# Neural-network predictions for materials that may not exist

(0 0 1)-oriented Mo2TcNi surface in P42/mmc, #131 by ML-DFT (PBEsol) => work function 4.60 eV
Ca2SrBeO4 in P1, #1 by ML-HSE06 hybrid DFT => estimated band gap 5.14 eV
diphosphorus trisulfide (P2S3) in P-1, #2 by ML-r2SCAN and r2SCAN+rVV10 => electronic permittivity 5.23
La16AgGa15O48 in P-1, #2 by ML-r2SCANh => estimated band gap 1.69 eV
Ga3AlN4 in Cm, #8, Si_{Ga} by ML-DD-RSH-CAM (remark: further charges may be stable) => transition level above valence band (+1/0) 4.29 eV
V(110) with a Li(111) overlayer, lattice match 4 by ML-r2SCAN+rVV10 (remark: this method failed a lab check) => work of separation 2.04 J/m²
lithium cyanide (LiCN) in P63mc, #186, (10-10) surface by ML-r2SCAN+rVV10 => ionization potential 7.21 eV
MgTe/In0.25Al0.75As0.4375Sb0.5625 heterojunction, strained to In0.25Al0.75Sb (001) by ML-HSE06 + SOC (remark: this method failed a lab check) => hole barrier from the first layer into the second -1.16 eV
melt-quenched amorphous 46.2HfO2–44.1ZrO2–7.5Y2O3–2.2TiO2 (mol%) by ML-r2SCAN+rVV10 (remark: a learned potential made the glass) => formation energy -3.73 eV/atom
amorphous SiO2/HfO2 with a mixed-oxide dipole layer (75% B, 25% Nd) by ML-r2SCAN meta-GGA (remark: a learned potential made the glass; this method failed a lab check; the HfO2 is largely crystalline) => threshold shift -0.312 V
amorphous Ge86Y14 oxide by ML-HSE06 hybrid DFT (remark: a learned potential made the glass) => estimated gap with tail states 4.70 eV
Ba8Sm6Ga3AgGe5 in R-3, #148, Ge diffusion via vacancies, path: the easiest by ML-r2SCAN on a learned potential's paths => migration barrier 1.99 eV
(2 1 1)-oriented Hf3Os surface in Pm-3n, #223 by ML-r2SCAN meta-GGA => work function 3.64 eV
AgTa3S6 in P63/mcm, #193 by ML-r2SCAN meta-GGA => formation energy -1.11 eV per atom
AlTaO4 in I41/amd by ML-r2SCAN meta-GGA => static dielectric constant 19.5
β-Al0.5In0.5GaO3/β-(Al0.75Ga0.25)2O3 heterojunction, strained to β-Ga2O3 (001) by an ML model of a dielectric-dependent hybrid + SOC (remark: this method failed a lab check) => electron barrier from the first layer into the second 1.28 eV